Estimated by a model fitted to DFT

Compound & Symmetry & Case & Functional & Remark & Result \\
\hline
β-Ga2O3 & C2/m, #12 & complex formed by a N substitutional on O and an Al substitutional on Ga & ML-HSE06 hybrid DFT & shallow levels aren't counted & (3+/2+) CTL above the VBM 0.88 eV \\
rhombohedral LaAlO3 & R-3c & Sc on Al's site next to Ti on La's site & estimated HSE06 hybrid DFT & shallow levels aren't counted & (1+/0) CTL above the VBM 3.2 eV \\